Within ML-r²SCAN, Hf4CRh3(01-15) (space group R-3m) is found to have a work function Φ of 3.76 eV.
Within ML-r²SCAN, the (110) surface of Nb2BP2 (space group I4/mmm) is found to have a work function Φ of 4.35 eV.
Within ML-r²SCAN, NaGaSn(110) (space group F-43m) is found to have a work function Φ of 3.47 eV.
Within ML-GGA-PBEsol, Bi5Pd4S10(20-1) (space group C2/m) is found to have a work function Φ of 4.92 eV.
CuPd6In2(100) (space group P42/mnm) was studied in ML-r²SCAN, where its work function Φ equals 4.54 eV.
Within ML-r²SCAN, the (101) surface of Tm2Hg (space group I4/mmm) is found to have a work function Φ of 3.23 eV.
MnHfSi2(10-2) (space group P21) was studied in ML-r²SCAN, where its work function Φ equals 4.18 eV.
Within ML-GGA-PBEsol, V2Co4AlSi(10-14) (space group R-3m) is found to have a work function Φ of 4.35 eV.
Pt2CuAu(110) (space group Fm-3m) was studied in ML-r²SCAN, where its work function Φ equals 5.33 eV.
The (11-23) surface of Sc3ZrN (space group P63/mmc) was studied in ML-r²SCAN, where its work function Φ equals 3.47 eV.
Within ML-r²SCAN, Hf6ScO(10-1) (space group P21/m) is found to have a work function Φ of 3.52 eV.
Within ML-r²SCAN, the (001) surface of Co3Pt (space group P21/m) is found to have a work function Φ of 4.91 eV.
Within ML-r²SCAN, the (110) surface of PdPt3Si2 (space group I-42d) is found to have a work function Φ of 5.02 eV.
The (21-31) surface of Bi6SbPt12 (space group R-3) was studied in ML-r²SCAN, where its work function Φ equals 4.44 eV.
Within ML-r²SCAN, the (001) surface of Bi5VS4 (space group I4/m) is found to have a work function Φ of 4.12 eV.
Within ML-r2SCAN+rVV10, Co6Sn3S2(0001) (space group P-3m1) is found to have a work function Φ of 4.82 eV.